Estimates, from a fitted model

Each compound, then its ML-estimated energy gap [eV]
cubic Rh<sub>0.91</sub>S<sub>0.6</sub>O<sub>1.4</sub> [Pa-3]: 1.19
Sr<sub>3</sub>PO<sub>5</sub>F: 6.40
AsPS<sub>4</sub>: 2.62
GeSe<sub>1.2</sub>Mo<sub>0.8</sub>O<sub>6</sub>: 3.37
Tl<sub>4</sub>Hg<sub>0.99</sub>Tm<sub>0.01</sub>Br<sub>6</sub>: 2.75
Cs2Ge3ZnO8: 5.00
Eu8Ge4Te15: 1.12
In<sub>2</sub>B<sub>3</sub>Cl: 1.82
CaAs<sub>2</sub>O<sub>3.4</sub>S<sub>0.6</sub>: 3.41
Fe<sub>1.2</sub>Ga<sub>0.8</sub>O<sub>3</sub>: 2.13
Co<sub>2</sub>SnSe<sub>4</sub>: 0.55
K1.96Rb0.04PtF6: 3.28
tetragonal MgHgSe<sub>2</sub> [P-4m2]: 1.48
Al1.1In0.9Te3 [R-3m]: 1.27
ErBiW1.94Mo0.06O9: 3.19
Tb<sub>3</sub>OClSb<sub>2</sub>: 0.76